Values estimated by a neural network for real and hypothetical materials.

We ran ML-r²SCAN+rVV10 on amorphous Te66Ta27Ti7 oxide (remark: a learned potential made the glass) and found that its formation energy relative to the pure elements is -1.8 eV atom⁻¹.

When the (20-1) surface of Y6GaP2Se3 (space group C2/m) is calculated with ML-r²SCAN, the γ$_{surf}$ is 0.9 J/m2.

When MgO$_5$Zr$_2$ (space group C2/c, #15) is calculated with ML-HSE, the optical permittivity ε$_{opt}$ is 3.9.

When amorphous As24Ge13Te35Se28 is calculated with ML-r²SCAN+rVV10 (remark: a learned potential made the glass), the formation energy relative to the pure elements is 0.0 eV atom⁻¹.

We ran ML-r²SCAN on AuCu$_3$ on CdS(0001) and found that its areal energy density of the interface is 0.8 J/m2.

We ran ML-r²SCAN with hybrid band edges on the interface between a-Si$_{0.8}$Ti$_{0.2}$O$_2$ and Ge (remark: a learned potential made the glass; this method failed a lab check) and found that its ΔE$_c$ (Si$_{0.8}$Ti$_{0.2}$O$_2$ relative to Ge) is 2.9 eV.

We ran ML-r²SCAN on the (001) surface of AcNb3O9 (space group P21/m) (from the bulk band edges) and found that its ionisation energy is 6.6 eV.

When amorphous SiO2/HfO2 with an oxide layer of 50% B and 50% Pr is calculated with ML-r²SCAN (remark: a learned potential made the glass; this method failed a lab check; the HfO2 is largely crystalline), the gate threshold voltage shift is -0.42 V.

We ran ML-r²SCAN on a neutral vacant oxygen site in KO$_4$VZn (space group R3, #146) (in the oxygen-rich limit) and found that its energy of formation is 4.8 eV.

We ran ML-r²SCAN on Ru15O32 (space group Fmmm) (remark: without LO-TO splitting) and found that its maximum zone-center phonon frequency (no LO-TO splitting) is 755 cm-1.

We ran ML-r²SCAN on Ir2P on c-BN(110) and found that its areal energy density of the interface is 3.5 J/m2.

When O$_2$P (space group P4/ncc, #130) is calculated with ML-r²SCAN+U, the CBM effective mass is 1.5 m0.